1. CaY2Co7Cu2 in P3m1: ML-DFT (r2SCAN) ωp 3.05 eV
2. Ti₆FePd in #12: ML-DFT (r2SCAN) ωp 2.58 eV
3. La₃Sc₄Ga₄ in #71: ML-DFT (r2SCAN) ωp 1.73 eV
4. Mn₂PdB in #63: ML-DFT (r2SCAN) ωp 3.01 eV